Estimates, from a fitted model

ML-estimated melting temperature [K]
NaErF4, 1200
monoclinic Y4PdO7 (space group C2/m, no. 12), 2300
MnSbSe2, 1100
W3Sn, 2400
K3BiS4, 900
Nd26In9Ni8, 1100
cubic MgNi (space group Pm-3m, no. 221), 1300
NaLuF4 (sodium lutetium tetrafluoride), 1200
orthorhombic Si2Pt (space group Imma, no. 74), 1400
cubic Tl3TbI6 (space group Fm-3m, no. 225), 800
IrTe14, 780
Pr3Sb3MoAs2, 1700
FeLaGe, 1500
rhombohedral Br6Li3Sm (space group R-3, no. 148), 820
Cs3GdCl6, 1000
SeF4 (selenium(IV) fluoride), 250
Ga0.927Ir0.9Ni0.1, 1500
RbAgCl2, 710
FeO4, 270
Sb2Cr6O21, 740
WCl4 (tungsten(IV) chloride), 610
EuN2O4, 750
ClGa2H5, 290
Al3Tl4Pb, 570
Co2Se3, 1200
HgNd2S4, 1600
Sr8Y4Mo3O23, 2300
tetragonal MnZnIn4S8 (space group P-4, no. 81), 1400
OsBr2O, 780
Ce4In3, 1300
PrYO3, 2400
ScFe (space group Pm-3m), 1500